Machine-learning estimates, not calculations

Compound & Space group & Case & Theory & Result \\
\hline
InGaZnO4 & P2/m & interstitial Ga next to interstitial H, an ordered alloy & surrogate DFT-HSE06 & binding energy (positive if they attract) (between neutral defects) -0.01 eV \\
beta-trisilicon tetranitride & - & O-on-N substitution adjacent to an interstitial Mn atom & surrogate DFT-HSE06 & binding energy (positive if they attract) (O_N(+1) + Mn_i(+1) → O_N–Mn_i(+2)) -0.61 eV \\
α-quartz silicon(IV) oxide & P3221, trigonal & C-on-Si substitution adjacent to a Na-on-Si substitution & estimated DFT-HSE06 & binding energy (positive if they attract) (C_Si(+1) + Na_Si(+1) → C_Si–Na_Si(+2)) 1.44 eV \\
theta-aluminum(III) oxide & C2/m, monoclinic & Re-on-Al substitution adjacent to a Sn-on-Al substitution & ML-predicted DFT-HSE06 & binding energy (positive if they attract) (Fermi level at the valence band's top) -1.01 eV \\
zinc-blende InP & F-43m & B on In's site next to interstitial Ni & ML-estimated DFT-HSE06 & binding energy (positive if they attract) (B_In(0) + Ni_i(+2) → B_In–Ni_i(+2)) 0.29 eV \\
baddeleyite (zirconium(IV) oxide) & - & C-on-O substitution adjacent to an interstitial Cr atom & estimated DFT-HSE06 & binding energy (positive if they attract) (between neutral defects) 3.13 eV \\
cubic gallium monophosphide & - & Be-on-Ga substitution adjacent to an O-on-P substitution & ML-DFT-HSE06 & binding energy (positive if they attract) (Be_Ga(-1) + O_P(+1) → Be_Ga–O_P(0)) 0.91 eV \\
4H-carborundum & - & Cu-on-Si substitution adjacent to a P-on-Si substitution & ML-predicted DFT-HSE06 & binding energy (positive if they attract) (Cu_Si(-1) + P_Si(+1) → Cu_Si–P_Si(0)) 0.66 eV \\
tetragonal tin(II) oxide & - & Al-on-Sn substitution adjacent to an Y-on-Sn substitution & ML-estimated DFT-HSE06 & binding energy (positive if they attract) (between neutral defects) 0.64 eV \\
elemental silicon-I & - & Sb on a lattice site adjacent to an interstitial Cr atom & estimated DFT-HSE06 & binding energy (positive if they attract) (Sb_Si(+1) + Cr_i(0) → Sb_Si–Cr_i(+1)) 0.08 eV \\
Si2N2O & Cmc21 & Be on Si's site next to Ca on Si's site & estimated DFT-HSE06 & binding energy (positive if they attract) (Fermi level at the conduction band's bottom) -2.03 eV \\
zinc-blende ZnSe & - & C-on-Se substitution adjacent to a Sn-on-Zn substitution & ML-predicted DFT-HSE06 & binding energy (positive if they attract) (Fermi level at the valence band's top) 0.77 eV \\
monoclinic gallium sesquioxide & - & P-on-Ga substitution adjacent to a Zr-on-Ga substitution & estimated DFT-HSE06 & binding energy (positive if they attract) (Fermi level at the conduction band's bottom) 0.4 eV \\
monoclinic hafnium(IV) oxide & P21/c, monoclinic & Mo-on-Hf substitution adjacent to an interstitial Ni atom & ML-estimated DFT-HSE06 & binding energy (positive if they attract) (Mo_Hf(0) + Ni_i(0) → Mo_Hf–Ni_i(0)) 0.44 eV \\
zircon-type ZrSiO4 & - & La-on-Si substitution adjacent to a Ta-on-Zr substitution & surrogate DFT-HSE06 & binding energy (positive if they attract) (La_Si(-1) + Ta_Zr(+1) → La_Si–Ta_Zr(0)) 0.7 eV \\
ordered Hf0.5Zr0.5O2 & Pc, monoclinic & Na-on-Zr substitution adjacent to a Zn-on-Hf substitution, ordered alloy structure & estimated DFT-HSE06 & binding energy (positive if they attract) (Na_Zr(-3) + Zn_Hf(-2) → Na_Zr–Zn_Hf(-5)) -0.67 eV \\
alpha-quartz GeO2 & P3121 & K on Ge's site next to Se on O's site & surrogate DFT-HSE06 & binding energy (positive if they attract) (K_Ge(-1) + Se_O(0) → K_Ge–Se_O(-1)) 3.04 eV \\
2H-tungsten(IV) selenide & - & Na-on-W substitution adjacent to a Zn-on-W substitution & estimated DFT-HSE06 & binding energy (positive if they attract) (Fermi level at the conduction band's bottom) -1.1 eV \\
wurtzite ZnO & P63mc & Cl on O's site next to interstitial Zn & ML-DFT-HSE06 & binding energy (positive if they attract) (Cl_O(+1) + Zn_i(+2) → Cl_O–Zn_i(+3)) -1.07 eV \\
wurtzite GaN & P63mc & Ta on Ga's site next to interstitial F & ML-DFT-HSE06 & binding energy (positive if they attract) (Ta_Ga(+2) + F_i(-1) → Ta_Ga–F_i(+1)) 1.32 eV \\
cubic BAs & F-43m & Cl on As's site next to interstitial Cl & ML-predicted DFT-HSE06 & binding energy (positive if they attract) (Cl_As(+1) + Cl_i(0) → Cl_As–Cl_i(+1)) 1.91 eV \\
cubic diindium trioxide & - & Ag-on-In substitution adjacent to a Sc-on-In substitution & estimated DFT-HSE06 & binding energy (positive if they attract) (Fermi level at the conduction band's bottom) 0.07 eV \\
2H-moly disulfide & - & Hf-on-Mo substitution adjacent to a Si-on-S substitution & surrogate DFT-HSE06 & binding energy (positive if they attract) (Hf_Mo(0) + Si_S(0) → Hf_Mo–Si_S(0)) 0.58 eV \\
h-boron nitride & P63/mmc, hexagonal & interstitial H atom adjacent to an interstitial Mn atom & ML-estimated DFT-HSE06 & binding energy (positive if they attract) (Fermi level at the conduction band's bottom) 0.71 eV \\